Estimates, from a fitted model

For each compound: ML-estimated band-gap energy [electron volts]; ML-estimated volume per atom V₀ [Å³ per atom]; ML-estimated thermal conductivity [W/(m K)]; ML-estimated hardness [GPa]
Hg$_{2}$PHO$_{5}$ | 3.6 12.7 1.6 2.7
SnCl$_{1.8}$Br$_{0.2}$ | 3.7 27 0.60 0.49
TlCSO (R3m) | 2.9 20 1.0 1.0
Sn$_{6}$Zn$_{8}$MgCs$_{4}$Se$_{23}$ | 2.1 30 0.77 2.0
Rh$_{3}$YO$_{6}$ | 1.6 11.2 7.3 13
Al$_{4}$Mg$_{3}$EuO$_{12}$ | 3.5 9.7 7.0 15
Cu$_{3}$Ho$_{2}$P$_{4}$S$_{16}$ | 2.2 22 1.4 2.5
Nd3Mg0.25Ba0.25SiSe7 | 2.0 25 0.70 3.8